Machine-learning estimates for real and hypothetical materials

[ML-DFT-HSE06] F2Sn (P41212, no. 92): electronic permittivity = 3.13
[ML-r2SCAN with HSE06 band edges] Ag2Se3Si (P21/c, no. 14), F substituting for Se, at the allowed chemical potentials that minimize its formation energy (remark: further charges may be stable): formation energy with Fermi level in mid gap = 1.08 eV